Estimated by a model fitted to DFT

Q: What does ML-estimated HSE06 give for Hf on the Si site paired with Se on the O site in low quartz (SiO₂)?
A: The binding energy of the complex for (Hf_Si–Se_O)⁰ from Hf_Si⁰ + Se_O⁰ (energy released on pairing) is 0.08 eV.

Task: estimate the ML-predicted r2SCAN result for Zn hopping between interstitial positions in monoclinic ZrO₂ [P2₁/c] (neutral charge state).
Answer: migration barrier 2.23 eV

Q: What does surrogate HSE06 give for Na on the Si site paired with Y on the Zr site in ZrSiO₄ [I4₁/amd] (remark: shallow levels aren't counted)?
A: The transition level ε(2-/3-) measured from the VBM is 2.76 eV.

Task: estimate the ML-predicted HSE06 result for a Ga vacancy paired with an interstitial Cl atom in CuAu-I ordered InGaAs₂ [P4̄m2] (compositionally ordered alloy).
Answer: binding energy of the complex for (V_Ga–Clᵢ)⁻ from V_Ga²⁻ + Clᵢ⁺ (energy released on pairing) 1.78 eV

Task: estimate the ML-HSE06 result for C on the Ga site paired with In on the Ga site in zinc blende GaP [F4̄3m] (remark: shallow levels aren't counted).
Answer: transition level ε(+/0) measured from the VBM 1.57 eV

Q: What does ML-predicted HSE06 give for an interstitial Cu atom paired with an interstitial H atom in C [Fd3̄m]?
A: The binding energy of the complex for (Cuᵢ–Hᵢ)⁰ from Cuᵢ⁰ + Hᵢ⁰ (energy released on pairing) is 2.52 eV.

Task: estimate the ML-HSE06 result for P on the Al site paired with an interstitial Na atom in sapphire (Al₂O₃).
Answer: binding energy of the complex for (P_Al–Naᵢ)⁻ from P_Al²⁻ + Naᵢ⁺ (energy released on pairing) 1.67 eV

Task: estimate the surrogate HSE06 result for F on the O site paired with P on the Hf site in monoclinic HfO₂ (remark: shallow levels aren't counted).
Answer: transition level ε(2+/0) measured from the VBM 3.87 eV

Q: What does ML-HSE06 give for Be on the Hf site paired with Mn on the Zr site in HfZrO₄ [Pc] (compositionally ordered alloy)?
A: The binding energy of the complex for (Be_Hf–Mn_Zr)⁰ from Be_Hf⁰ + Mn_Zr⁰ (energy released on pairing) is 1 eV.

Q: What does ML-predicted r2SCAN give for Ti hopping between interstitial positions in zinc blende ZnSe [F4̄3m] (4+ charge state)?
A: The migration barrier is 1.73 eV.

Task: estimate the ML-estimated HSE06 result for Y on the La site paired with an interstitial Cu atom in hexagonal La₂O₃ (remark: shallow levels aren't counted).
Answer: transition level ε(3+/2+) measured from the VBM 0.54 eV

Task: estimate the ML-HSE06 result for Li on the In site paired with N on the P site in zinc blende InP [F4̄3m].
Answer: binding energy of the complex for neutral pair from neutral constituents (energy released on pairing) 0.42 eV

Task: estimate the ML-HSE06 result for Ge on the C site paired with an interstitial Co atom in 4H-SiC.
Answer: binding energy of the complex for neutral pair from neutral constituents (energy released on pairing) 0.2 eV

Task: estimate the ML-estimated HSE06 result for Ta on the Si site paired with an interstitial H atom in β-Si₃N₄.
Answer: binding energy of the complex for (Ta_Si–Hᵢ)²⁺ from Ta_Si⁺ + Hᵢ⁺ (energy released on pairing) -0.51 eV

Q: What does ML-estimated HSE06 give for Si on the Ge site paired with an interstitial Cr atom in α-quartz GeO₂ (remark: shallow levels aren't counted)?
A: The transition level ε(2+/+) measured from the VBM is 3.02 eV.

Q: What does ML-predicted HSE06 give for I on the N site paired with Li on the Ga site in wurtzite GaN?
A: The binding energy of the complex for EF at the VBM (energy released on pairing) is 2.34 eV.

Q: What does surrogate HSE06 give for Al on Ga's site next to Ti on Ga's site in InGaZnO4 [P2/m] (an ordered alloy)?
A: The binding energy of the complex for (Al_Ga–Ti_Ga)⁺ from Al_Ga⁰ + Ti_Ga⁺ (energy released on pairing) is 0.04 eV.

Task: estimate the estimated HSE06 result for C on the B site paired with Ta on the B site in BN [F4̄3m].
Answer: binding energy of the complex for neutral pair from neutral constituents (energy released on pairing) 1.82 eV

Q: What does estimated HSE06 give for a substitutional As impurity paired with an interstitial Li atom in diamond-cubic Ge [Fd3̄m] (remark: shallow levels aren't counted)?
A: The transition level ε(2+/0) measured from the VBM is 0.56 eV.

Q: What does ML-predicted HSE06 give for a substitutional Cr impurity paired with a Si interstitial in diamond cubic Si?
A: The binding energy of the complex for neutral pair from neutral constituents (energy released on pairing) is 1.81 eV.

Q: What does ML-estimated HSE06 give for Al on the W site paired with Re on the W site in 2H-WSe₂ [P6₃/mmc]?
A: The binding energy of the complex for (Al_W–Re_W)²⁻ from Al_W³⁻ + Re_W⁺ (energy released on pairing) is 1.18 eV.

Q: What does ML-estimated HSE06 give for an O antisite on the N site paired with S on the O site in sinoite (Si₂N₂O)?
A: The binding energy of the complex for (O_N–S_O)³⁻ from O_N³⁻ + S_O⁰ (energy released on pairing) is 0.8 eV.

Q: What does ML-estimated HSE06 give for a Si antisite on the Ge site paired with a Si interstitial in zinc blende SiGe (compositionally ordered alloy)?
A: The binding energy of the complex for EF at the VBM (energy released on pairing) is 1.17 eV.

Task: estimate the surrogate HSE06 result for B on the Be site paired with Si on the Be site in bromellite (BeO) (remark: shallow levels aren't counted).
Answer: transition level ε(3-/4-) measured down from the CBM 0.59 eV

Task: estimate the ML-predicted HSE06 result for Ti on the Al site paired with an interstitial Cr atom in 2H-AlN (remark: shallow levels aren't counted).
Answer: transition level ε(+/0) measured from the VBM 3.74 eV

Q: What does surrogate HSE06 give for Si on the As site paired with an interstitial Cr atom in c-BAs?
A: The binding energy of the complex for neutral pair from neutral constituents (energy released on pairing) is 2.03 eV.

Q: What does ML-estimated HSE06 give for Ca on Mo's site next to interstitial Fe in 2H-MoS2 [P63/mmc]?
A: The binding energy of the complex for EF at the CBM (energy released on pairing) is 0.97 eV.

Q: What does estimated r2SCAN give for Na hopping between interstitial positions in rhombohedral YOF [R3̄m] (1+ charge state)?
A: The migration barrier is 1.75 eV.

Task: estimate the ML-predicted HSE06 result for Sr on the Hf site paired with Zr on the Hf site in hafnon (HfSiO₄).
Answer: binding energy of the complex for neutral pair from neutral constituents (energy released on pairing) 0.04 eV

Task: estimate the ML-predicted HSE06 result for F on the O site paired with a Ga interstitial in β-Ga₂O₃.
Answer: binding energy of the complex for neutral pair from neutral constituents (energy released on pairing) 0.32 eV

Q: What does surrogate r2SCAN give for the Ba–vacancy pair moving on the Ir sublattice in fcc Ir [Fm3̄m]?
A: The migration barrier is 2.86 eV.

Task: estimate the estimated HSE06 result for Mn migration by the interstitial mechanism in TiO2 [P42/mnm] (rutile, charge +3).
Answer: migration barrier 1.12 eV